a-InOxNy (N/(N+O) = 0.33) by ML-r2SCAN+rVV10 (remark: a learned potential made the glass) => energy of formation from the elements -1.16 eV per atom
a-In2O3-GeO2-HfO2 (27.9 mol% GeO2 and 25 mol% HfO2, balance In2O3) by ML-r2SCAN+rVV10 (remark: a learned potential made the glass) => energy of formation from the elements -2.14 eV per atom
amorphous Ta72Ti18W10 oxide by ML-r2SCAN+rVV10 (remark: a learned potential made the glass) => energy of formation from the elements -2.98 eV per atom
amorphous Ga9As9Ge7Se75 by ML-r2SCAN+rVV10 (remark: a learned potential made the glass) => energy of formation from the elements -0.15 eV per atom
amorphous Al67Ga28Ta5 oxide by ML-r2SCAN+rVV10 (remark: a learned potential made the glass) => energy of formation from the elements -2.87 eV per atom
a-Se93Ca7 by ML-r2SCAN+rVV10 (remark: a learned potential made the glass) => energy of formation from the elements -0.04 eV per atom
amorphous B2O3-doped GeO2 (17.6 mol% B2O3) by ML-r2SCAN+rVV10 (remark: a learned potential made the glass) => energy of formation from the elements -1.94 eV per atom
a-Si0.48Al0.28Ga0.24OxNy (N/(N+O) = 0.5) by ML-r2SCAN+rVV10 (remark: a learned potential made the glass) => energy of formation from the elements -1.85 eV per atom
a-SiO2-PbO (49 mol% PbO, balance SiO2) by ML-r2SCAN+rVV10 (remark: a learned potential made the glass) => energy of formation from the elements -2.32 eV per atom
a-Si0.89Al0.11OxNy (N/(N+O) = 0.77) by ML-r2SCAN+rVV10 (remark: a learned potential made the glass) => energy of formation from the elements -1.47 eV per atom
amorphous Ni90H10 at 2.639 g/cm³ by ML-r2SCAN+rVV10 (remark: a learned potential made the glass) => energy of formation from the elements 0.29 eV per atom
a-Ga53Sc22Ag16Se9 by ML-r2SCAN+rVV10 (remark: a learned potential made the glass) => energy of formation from the elements -0.31 eV per atom